These calculated values have been blurred a little, so none is exact.

The approximate HSE06 binding energy (positive if they attract) (Li_Zn(-1) + v_Ga(-3) → Li_Zn–v_Ga(-4)) for Li on Zn's site next to a vacancy of Ga in InGaZnO4 (P2/m, an ordered alloy) (remark: Li_Zn–v_Ga(-4) can rearrange into a lower defect; Li_Zn–v_Ga(-4) may not be converged; Li_Zn–v_Ga can rearrange into a lower defect; v_Ga can rearrange into a lower defect) is -1.4 eV.
In the case of a MoTeS/tungsten diselenide van der Waals heterostructure (remark: this method failed a lab check: barrier for holes), the hole barrier from the lower sheet into the upper from approximate r²SCAN+rVV10 with HSE06 band edges is 1.4 eV.
Applied to Ni3Si on Si(001), with segregated Ba (remark: this method failed its lab check), approximate r²SCAN with HSE06 band edges gives the electron barrier as 0.59 eV.
Density functional theory with approximate r²SCAN+rVV10 with HSE06 band edges puts the electron barrier from the lower sheet into the upper for PtTe2 on Mo0.5W0.5Se2 at about -0.39 eV.
If you need the segregation energy (from the interior of In0.5Al0.5As) for Cu_i at the In0.5Al0.5As/In0.5Ga0.5As(001) heterointerface (at a coverage of 1.44 × 10¹⁴ atoms cm⁻²), approximate HSE06 gives -0.1 eV.
Approximate HSE06 | the Ti-C pair (Ti_Hf–C_O) in monoclinic HZO (HfZrO4) (Pc, modeled as an ordered alloy) (remark: the host may rearrange around C_O–Ti_Hf(+6); C_O–Ti_Hf(+6) may not be converged; the host may rearrange around C_O(+6); C_O(+6) may not be converged; the host may rearrange around Ti_Hf(+2)) | binding energy (positive if they attract) (Fermi level at the host's own trapped hole's level) | 0.54 eV
Q: What is the approximate r²SCAN with hybrid band edges electron barrier for the amorphous Mg0.7Hf0.3O1.3/tungsten disulfide monolayer heterojunction (remark: a learned potential made the glass; this method failed its lab check)? A: 2.7 eV.
For In_i diffusion in cubic germanium (Ge) (Fd-3m, diamond-cubic, +1 charge state), the migration barrier (in all three dimensions) expected from approximate r²SCAN is about 1.78 eV.
Approximate r²SCAN predicts the binding energy (positive if they attract) (Al_Hf(-1) + Sr_Hf(0) → Al_Hf–Sr_Hf(-1)) for Al on Hf's site next to Sr on Hf's site in monoclinic HfO2 (P21/c) (remark: the host may rearrange around Al_Hf–Sr_Hf(-1); the host may rearrange around Sr_Hf(0)) to be about 1.40 eV.
Going by approximate r²SCAN, the segregation energy (from the interior of Si) for interstitial lithium at the interface of germanium grown on (001)-oriented silicon (at a coverage of 0.84 × 10¹⁴ atoms cm⁻²) should be 0.0 eV.
Approximate HSE06 predicts the migration barrier (in all three dimensions) for v_O-mediated N_O diffusion in cubic scandium oxide (Sc2O3) (Ia-3, bixbyite, +1 charge state) to be 0.91 eV.
Within approximate HSE06, the binding energy (positive if they attract) (Fermi level at mid-gap) for C on O's site next to interstitial H in HfO2 (Pca21) comes to about 1.85 eV.
In approximate r²SCAN, the transition level above valence band (+2/0) associated with the Sb-As pair (Sb_Ge–As_Ge) in argutite (germanium dioxide) is about 2.34 eV.
We consider the Ti-F pair (Ti_Al–F_O) in α-alumina (R-3c), for which the approximate HSE06 binding energy (positive if they attract) (between neutral defects) is about 2.43 eV.
Evaluating the work of separation for F-43m CdSe(110) on Fdd2 Au2O3(010) with approximate r²SCAN+rVV10 gives about 1.74 J/m².
According to approximate HSE06, the binding energy (positive if they attract) (C_Al(0) + F_O(+1) → C_Al–F_O(+1)) for the F-C pair (F_O–C_Al) in alpha-alumina (remark: C_Al–F_O can rearrange into a lower defect) equals 0.9 eV.
Q: What is the approximate r²SCAN+rVV10 with HSE06 band edges conduction offset (film less substrate) for Fm-3m neodymium nitride (100)/Pm-3m scandium fluoride (100) (remark: 4f levels left out)? A: -0.55 eV.
The approximate HSE06 prediction for the transition level below conduction band (+2/0) of the Y-Ba pair (Y_Hf–Ba_Hf) in monoclinic hafnium oxide (P2_1/c) (remark: the host may rearrange around Ba_Hf–Y_Hf(+2); Ba_Hf–Y_Hf(0) has rearranged away from the named sites; the host may rearrange around Ba_Hf–Y_Hf(0)) is 5.56 eV.
